{"formula": "Lu4Sn3O12", "sg": "P-1, no. 2", "case": "at 300 K", "xc": "ML-r²SCAN", "isotope-pure lattice thermal conductivity (LTC) [W/(m·K)]": 4.4}
{"formula": "C17H12INO", "sg": "P2/c, no. 13", "xc": "ML-HSE06", "predicted band gap Eg [eV]": 3.17}
{"formula": "Y3GaO6", "sg": "Cmc21, no. 36", "xc": "ML-r2SCAN+rVV10", "E_f [eV/atom]": -3.50}
{"formula": "YGa/AlGaN2(000-1)", "xc": "ML-r²SCAN", "interfacial energy σ [J m⁻²]": 0.68}
{"formula": "a-ZnLaPZrOx (Zn:La:P:Zr = 56:24:11:9)", "xc": "ML-r2SCAN+rVV10", "remark": "a learned potential made the glass", "ΔE_form [eV/atom]": -2.56}
{"formula": "CoSbTaO6", "sg": "Cmm2, no. 35", "xc": "ML-r2SCAN+U", "elastic shear modulus [GPa]": 92}
{"formula": "NbTe2Br2 (2L)", "xc": "ML-r2SCAN+rVV10", "remark": "this method failed a lab check", "ideal work of separation [J m⁻²]": 0.239}
{"formula": "GaAs0.6875P0.3125/Al0.875Ga0.125As on GaAs(110)", "xc": "ML-HSE06 + SOC", "remark": "this method failed a lab check", "conduction band offset Ec(Al0.875Ga0.125As) − Ec(GaAs0.6875P0.3125) [eV]": 0.06}
{"formula": "CaYIO6", "sg": "P-31c, no. 163", "xc": "ML-r²SCAN", "predicted band gap Eg [eV]": 3.46}
{"formula": "lanthanum calcium oxyborate", "sg": "Cm, no. 8", "case": "N_O", "xc": "ML-r2SCAN with HSE06 band edges", "remark": "further charges may be stable", "(+1/0) donor level above the valence band [eV]": 0.75}
{"formula": "Ti5HgB8(01-18)", "sg": "R-3m, no. 166", "xc": "ML-r²SCAN", "r²SCAN adsorption energy of H [eV]": -1.13}
{"formula": "As2TeS2", "sg": "P-1, no. 2", "case": "temperature: 300", "xc": "ML-r2SCAN+rVV10", "isotope-pure κph at T = 300 K, averaged over directions (BTE, r2SCAN) [W/(m·K)]": 1.20}